compound; functional; remark; volumetric mass density [g cm⁻³]
boron silicon oxynitride glass (Si/(B+Si) = 0.46, N/(N+O) = 0.5); ML-r2SCAN+rVV10; a learned potential made the glass; 2.26
amorphous Y49Si35Al16 oxide; ML-r2SCAN+rVV10; a learned potential made the glass; 4.01
Se0.8Sb0.12Zn0.08 glass; ML-r2SCAN+rVV10; a learned potential made the glass; 4.64
amorphous Co70Y25B5; ML-r²SCAN; a learned potential made the glass; 6.90
W0.47Ir0.45Pt0.08 glass; ML-r²SCAN; a learned potential made the glass; 16.31
amorphous Ge46As12Ti42; ML-r2SCAN+rVV10; a learned potential made the glass; 5.62
Nb0.54La0.16P0.16Ca0.14O2.13 glass; ML-r2SCAN+rVV10; a learned potential made the glass; 4.41
Y0.56Hf0.44O1.72 glass; ML-r2SCAN+rVV10; a learned potential made the glass; 7.10
amorphous Ti68Ge19Nb13 oxide; ML-r2SCAN+rVV10; a learned potential made the glass; 4.05
Sr0.64Hf0.24Mg0.12O1.24 glass; ML-r2SCAN+rVV10; a learned potential made the glass; 5.49
Ti0.75Al0.16Sr0.09O1.83 glass; ML-r2SCAN+rVV10; a learned potential made the glass; 3.89
Ti0.5Bi0.41Ca0.09O1.71 glass; ML-r2SCAN+rVV10; a learned potential made the glass; 6.25
Zn0.6Ta0.24B0.16 glass; ML-r²SCAN; a learned potential made the glass; 10.03
Si0.73Ti0.18Al0.09O1.96 glass; ML-r2SCAN+rVV10; a learned potential made the glass; 2.43
Zn0.75W0.18Si0.07O1.43 glass; ML-r2SCAN+rVV10; a learned potential made the glass; 5.76
zinc hafnium oxynitride glass (Hf/(Zn+Hf) = 0.39, N/(N+O) = 0.24); ML-r2SCAN+rVV10; a learned potential made the glass; 7.59
Co0.46Fe0.43B0.11 glass; ML-r²SCAN; a learned potential made the glass; 8.04
amorphous Ti62Nb32Hf6 oxide; ML-r2SCAN+rVV10; a learned potential made the glass; 4.50
amorphous Sn83In12W5 oxide; ML-r2SCAN+rVV10; a learned potential made the glass; 6.63
silicon tantalum calcium oxynitride glass (Ta/(Si+Ta+Ca) = 0.37, Ca/(Si+Ta+Ca) = 0.06, N/(N+O) = 0.52); ML-r2SCAN+rVV10; a learned potential made the glass; 5.46
amorphous Si81Ge19 oxynitride with 6% N; ML-r2SCAN+rVV10; a learned potential made the glass; 2.57
W0.7Fe0.15Al0.12Zr0.03 glass; ML-r²SCAN; a learned potential made the glass; 15.35
amorphous B58Y32Mg10 oxide; ML-r2SCAN+rVV10; a learned potential made the glass; 3.54
Nb0.56Ta0.26Sc0.18O2.32 glass; ML-r2SCAN+rVV10; a learned potential made the glass; 5.19
Se0.73As0.14Ge0.13 glass; ML-r2SCAN+rVV10; a learned potential made the glass; 4.24
silicon magnesium calcium oxynitride glass (Mg/(Si+Mg+Ca) = 0.19, Ca/(Si+Mg+Ca) = 0.17, N/(N+O) = 0.58); ML-r2SCAN+rVV10; a learned potential made the glass; 2.90
amorphous B71W18La11 oxide; ML-r2SCAN+rVV10; a learned potential made the glass; 3.71
Ta0.78Ti0.18Sc0.04O2.37 glass; ML-r2SCAN+rVV10; a learned potential made the glass; 6.94
Ge0.46Si0.32Lu0.22O1.89 glass; ML-r2SCAN+rVV10; a learned potential made the glass; 4.52
W0.42Hf0.41Ge0.09Ti0.08O2.42 glass; ML-r2SCAN+rVV10; a learned potential made the glass; 6.45
Si0.46Ta0.42Mg0.12O2.09 glass; ML-r2SCAN+rVV10; a learned potential made the glass; 4.83
Co0.93Mo0.07 glass; ML-r²SCAN; a learned potential made the glass; 9.07